| Compound | Symmetry | Case | Functional | E_f (close antisite pair) [eV] |
|---|---|---|---|---|
| Mg4ZnGa | P4/mmm, no. 123 | Ga and Mg on each other's sites, charge: 0 | ML-DFT-r2SCAN | 0.59 |
| Li2Y6N7 | R-3m, no. 166 | Li and Y on each other's sites, charge: 0 | ML-DFT-r2SCAN | 1.63 |
| Mn3Sc2O7 | Cmc21 | Sc and Mn on each other's sites, charge: 0 | ML-r2SCAN+U | 0.16 |
| Y3ScCu4 | P4/mmm | Sc and Y on each other's sites, charge: 0 | ML-DFT-r2SCAN | 0.04 |